Output of a DFT surrogate for known or invented materials (not simulated directly).

Au3CaK3Se [P-1]; ML-r2SCAN+SOC; spin-splitting energy ΔE (CB): 0.0 meV
PaPSe2S3 [P-1]; ML-r2SCAN+SOC; spin-splitting energy ΔE (CB): 0.0 meV
Na2O6TiW [R3]; ML-r2SCAN+SOC; spin-splitting energy ΔE (CB): 28.9 meV
C20H13NO2 [P21]; ML-r2SCAN+SOC; spin-splitting energy ΔE (CB): 0.0 meV
B10H12Se4 [P21/c]; ML-r2SCAN+SOC; spin-splitting energy ΔE (CB): 0.0 meV
C11H9NO2S [P-1]; ML-r2SCAN+SOC; spin-splitting energy ΔE (CB): 0.0 meV
ordered Sr0.2Ca0.8O [C2/m]; ML-r2SCAN+SOC; spin-splitting energy ΔE (CB): 0.0 meV
MgPb3S4Se4Zn [C2/m]; ML-r2SCAN+SOC; spin-splitting energy ΔE (CB): 0.0 meV
C22H12F8N6MnO2 [P-1]; ML-r2SCAN+SOC; spin-splitting energy ΔE (CB): 0.0 meV
C7H6ZnI2N2 [P21/c]; ML-r2SCAN+SOC; spin-splitting energy ΔE (CB): 0.0 meV
O9P4 [R-3c]; ML-r2SCAN+SOC; spin-splitting energy ΔE (CB): 0.0 meV
Cl2O2W [Pnma]; ML-r2SCAN+SOC; spin-splitting energy ΔE (CB): 0.0 meV
Na2BiGaSe4 [P2/m]; ML-r2SCAN+SOC; spin-splitting energy ΔE (CB): 0.0 meV
CsGeS2SeTl [C2/m]; ML-r2SCAN+SOC; spin-splitting energy ΔE (CB): 0.0 meV
AlLu3O6 [Ia-3]; ML-r2SCAN+SOC; spin-splitting energy ΔE (CB): 0.0 meV
Ag2MgSe4Si [I-42m]; ML-r2SCAN+SOC; spin-splitting energy ΔE (CB): 0.1 meV
CaPr2Te4 [I-42d]; ML-r2SCAN+SOC; spin-splitting energy ΔE (CB): 0.0 meV
RbSiMo3S7 [P21/c]; ML-r2SCAN+SOC; spin-splitting energy ΔE (CB): 0.0 meV
BCsSe2 [P4/nnc]; ML-r2SCAN+SOC; spin-splitting energy ΔE (CB): 0.0 meV
C6H4N3LiO3S [P21/c]; ML-r2SCAN+SOC; spin-splitting energy ΔE (CB): 0.0 meV
CaGeN4Sc2 [Cmcm]; ML-r2SCAN+SOC; spin-splitting energy ΔE (CB): 0.0 meV
K2LuNb5O15 [P4/mbm]; ML-r2SCAN+SOC; spin-splitting energy ΔE (CB): 0.0 meV
AlLa2LuO16V4 [C2]; ML-r2SCAN+SOC; spin-splitting energy ΔE (CB): 0.5 meV
Al4As2Se3 [Cm]; ML-r2SCAN+SOC; spin-splitting energy ΔE (CB): 0.0 meV